- Rb2AsHF6 in P1: ML-HSE06 predicted bandgap energy 6.4 eV
- CeZr7O16 in P31m: ML-GW (G0W0@r2SCAN) predicted bandgap energy 4.2 eV
- Ca2Zn(PO4)2·2H2O in P-1: ML-HSE06 predicted bandgap energy 6.8 eV
- Nb2Ho4Na2K2O13 in C2/c: ML-HSE06 (remark: 4f levels left out) predicted bandgap energy 5.4 eV
- YLaS4 in P21: ML-GW (G0W0@r2SCAN) predicted bandgap energy 1.6 eV
- Mn4Ta8K2S19 in Immm: ML-HSE06 predicted bandgap energy 0.1 eV
- Al3GdF12 in P-1: ML-HSE06 predicted bandgap energy 9.2 eV
- Y3GaAg2BAu3O10 in Pmn21: ML-HSE06 predicted bandgap energy 1.9 eV
- H2Ni3SbO8 in R-3: ML-HSE06 predicted bandgap energy 1.2 eV
- MgBeSe2 in P4/nmm: ML-HSE06 predicted bandgap energy 2.8 eV
- Al2Ca4Sb2Se3 in R-3m: ML-GW (G0W0@HSE06) predicted bandgap energy 1.6 eV
- Mo3Bi3Hf6O22 in Cmcm: ML-HSE06 predicted bandgap energy 1.0 eV